A fitted model's guesses for real and hypothetical materials

ML-r2SCAN shifted to the HSE06 gap run on KNaB2Ru2O8 (space group P-1) finished: c-axis refractive index at 589 nm = 2.49
ML-r2SCAN shifted to the HSE06 gap+SOC run on CaPbAl4O8 (space group Imm2) finished: c-axis refractive index at 589 nm = 1.85
ML-r2SCAN shifted to the HSE06 gap run on Cs2ThF6 (space group P-62m) finished: c-axis refractive index at 589 nm = 1.54
ML-r2SCAN shifted to the HSE06 gap run on wurtzite-stannite Cu2MgSiS4 finished: c-axis refractive index at 589 nm = 2.53
ML-r2SCAN+rVV10 shifted to the HSE06 gap run on HgBeSe2 (space group P41212) finished: c-axis refractive index at 589 nm = 3.12
ML-r2SCAN+rVV10 shifted to the HSE06 gap run on Cs6PuSnBi6S16 (space group P-1) finished: c-axis refractive index at 589 nm = 2.68
ML-r2SCAN shifted to the HSE06 gap run on AcGaTeO6 (space group P-31c) finished: c-axis refractive index at 589 nm = 1.85
ML-r2SCAN+rVV10 shifted to the HSE06 gap run on Li5Ca11P6H9 (space group Immm) finished: c-axis refractive index at 589 nm = 2.78
ML-r2SCAN shifted to the HSE06 gap run on SrRh2(As2O7)2 (space group I41/amd) finished: c-axis refractive index at 589 nm = 1.98
ML-r2SCAN+rVV10 shifted to the HSE06 gap run on Mg2CdZnSe4 (space group I-42m) finished: c-axis refractive index at 589 nm = 2.40
ML-r2SCAN+rVV10 shifted to the HSE06 gap run on DyAlHgSb2Te4 (space group P2/m) finished: c-axis refractive index at 589 nm = 4.61
ML-r2SCAN shifted to the HSE06 gap run on Tl4HfS5 (space group C2/m) finished: c-axis refractive index at 589 nm = 3.56
ML-r2SCAN+U shifted to the HSE06 gap run on BiCr(PO4)2 (space group P-3m1) finished: c-axis refractive index at 589 nm = 1.95
ML-r2SCAN shifted to the HSE06 gap run on SrLaCuNbO6 (space group I-4) finished: c-axis refractive index at 589 nm = 2.09
ML-r2SCAN shifted to the HSE06 gap run on NaTlTiBr6 (space group P312) finished: c-axis refractive index at 589 nm = 2.41
ML-r2SCAN+rVV10 shifted to the HSE06 gap run on Tl3AsSe3S (space group R3m) finished: c-axis refractive index at 589 nm = 3.57
ML-r2SCAN shifted to the HSE06 gap run on NaBH4O4 (space group Cm) finished: c-axis refractive index at 589 nm = 1.48
ML-r2SCAN shifted to the HSE06 gap run on BaTiTeO6 (space group P312) finished: c-axis refractive index at 589 nm = 1.87
ML-r2SCAN+rVV10 shifted to the HSE06 gap run on CsNaO (space group P4/nmm) finished: c-axis refractive index at 589 nm = 1.92
ML-r2SCAN+rVV10 shifted to the HSE06 gap run on K2FrCuCl4 (space group Imma) finished: c-axis refractive index at 589 nm = 1.65
ML-r2SCAN shifted to the HSE06 gap run on LiCu2InF8 (space group I422) finished: c-axis refractive index at 589 nm = 1.54
ML-r2SCAN shifted to the HSE06 gap run on Mg2CdZnO4 (space group Pmn21) finished: c-axis refractive index at 589 nm = 1.89
ML-r2SCAN+rVV10 shifted to the HSE06 gap run on CsPaBr3Cl3 (space group R3m) finished: c-axis refractive index at 589 nm = 1.88
ML-r2SCAN+rVV10 shifted to the HSE06 gap run on Rb2AgAs (space group Cmcm) finished: c-axis refractive index at 589 nm = 3.36